A fitted model's guesses for known or invented materials:

[ML-DFT-r2SCAN] LaTiRe₄ (P6₃mc, #186): crystallographic density Dx = 14.4 g/cm3
[ML-r2SCAN+rVV10] Ba₂SrBi₂ (Cmc2₁, #36): crystallographic density Dx = 5.79 g/cm3